Machine-learning estimates, not calculations

* monoclinic ZrO2 (P21/c), Ba on Zr's site next to Mg on Zr's site: ML-HSE06 hybrid DFT E$_{bind}$ for ($\mathrm{Ba_{Zr}}$-$\mathrm{Mg_{Zr}}$)′′′′ from $\mathrm{Ba_{Zr}}$′′ + $\mathrm{Mg_{Zr}}$′′ (positive means attraction) -0.26 eV
* α-Al$_2$O$_3$, Cd–H complex ($\mathrm{Cd_{Al}}$–$\mathrm{H_{i}}$): ML-predicted HSE06 hybrid DFT E$_{bind}$ for ($\mathrm{Cd_{Al}}$-$\mathrm{H_{i}}$)$^{•}$ from $\mathrm{Cd_{Al}}^{×}$ + $\mathrm{H_{i}}^{•}$ (positive means attraction) 0.4 eV
* 3C-SiC (F$\bar{4}$3m, No. 216), Fe–Cl complex ($\mathrm{Fe_{Si}}$–$\mathrm{Cl_{i}}$): surrogate HSE06 hybrid DFT E$_{bind}$ for ($\mathrm{Fe_{Si}}$-$\mathrm{Cl_{i}}$)′ from $\mathrm{Fe_{Si}}^{×}$ + $\mathrm{Cl_{i}}$′ (positive means attraction) 0.87 eV
* wurtzite AlN (P6$_3$mc, No. 186), Fe–vacancy complex ($\mathrm{Fe_{Al}}$–$\mathrm{V_{Al}}$): surrogate HSE06 hybrid DFT E$_{bind}$ for ($\mathrm{Fe_{Al}}$-$\mathrm{V_{Al}}$)′′′′ from $\mathrm{Fe_{Al}}$′ + $\mathrm{V_{Al}}$′′′ (positive means attraction) -1.28 eV